Compound & Space group & System & Method & Remark & Result \\
\hline
film of BaHf on amorphous SiO₂ & - & - & ML-DFT (r2SCAN) & a learned potential made the glass; this method failed a lab check & effective work function 2.8 eV \\
1L h-BN contacted by Sb (011̄2) & - & - & ML-r2SCAN+rVV10 with HSE06 band edges & this method failed a lab check & electron Schottky barrier 3.0 eV \\
C₂HgO₆Rb₂ & C2/m & - & ML-DFT (r2SCAN) & - & static relative permittivity 8 \\
amorphous La₀.₉Mg₀.₁O₁.₄₅/4H-SiC interface & - & - & ML-r2SCAN with hybrid band edges & a learned potential made the glass; this method failed a lab check & electron tunneling barrier 0.1 eV \\
Rb4K2BiAs & P-6m2 & - & ML-r2SCAN+rVV10 & - & estimated E_gap 0.2 eV \\
Cr₂F₈Sn & C2/m & - & ML-DFT (r2SCAN) & - & electron effective mass m* 1.8 m₀ \\
Ca₂Co₄Ir₃RhZr₆ & Pmm2 & - & ML-DFT (r2SCAN) & - & bulk modulus B 116 GPa \\
tungsten sulfide selenide & Pm & N-for-Se substitution & ML-r2SCAN+rVV10 with HSE06 band edges & further charges may be stable & transition level ε(0/1−) measured from the VBM 0.2 eV \\